Machine-learning estimates, not calculations

[ML-estimated HSE06] o-HfO2 in Pca21, complex of Te replacing an O atom and a Be atom at an interstitial site: binding energy associated with Te_O(+4) + Be_i(+2) → Te_O–Be_i(+6) = -0.89 eV